Machine-learned estimates follow: all values approximate what the named method would give, and none is a calculation or measurement. Some random noise has been added.

For interstitial N attached to a vacancy whose nearest neighbours include four Al in silicon-I, we find the ML-estimated HSE06 incremental binding energy (separate cluster and interstitial minus the combined complex, all neutral) to be 5.4 eV.
The entry for a dopant-vacancy complex of composition Te3MgV in Si (remark: all defects neutral) records the ML-estimated HSE06 overall binding energy as about 9.9 eV.
Here the binding energy Eb for neutral pair from neutral constituents (positive means attraction) for the Sc_i-Cu_i complex in diamond cubic Si is given by ML-estimated HSE06 as 0.79 eV.
For Ru on Si's site next to interstitial C in diamond cubic Si (Fd-3m), we find the ML-estimated HSE06 E_bind for neutral pair from neutral constituents (> 0 is attractive) to be 1.7 eV.
Question: For the Hf-S pair (Hf_i–S_Si) in zinc-blende Si0.5Ge0.5 (ordered alloy phase), what is the binding energy for neutral defects (isolated defects minus complex) in ML-estimated HSE06? Answer: 2.09 eV.
Applied to the Cu(i)-Nb(Ge) associate in zincblende Si0.5Ge0.5 (ordered alloy), ML-estimated HSE06 gives the association energy (neutral defects, > 0 is attractive) as 0.7 eV.
With exchange and correlation described by ML-estimated HSE06, the trap binding energy (last interstitial only, all species neutral, positive if trapped) for Pd at an interstitial site attached to the dopant-decorated vacancy In4V in α-germanium is 1.3 eV.
The binding energy (positive if they attract) (between neutral defects) obtained with ML-estimated HSE06 for the complex formed by interstitial Mn and substitutional Bi in α-germanium is about 0.13 eV.
